At the ML-r2SCAN meta-GGA level, GaNb$_6$V (Amm2) shows a reflectance at a wavelength of 550 nm of 60.4 %.